crystal, functional, valence offset (film less substrate) [eV]
trigonal B2O3(01-11)/hexagonal GaN(10-10) heterojunction, ML-r²SCAN+rVV10 with HSE06 band edges, -2.6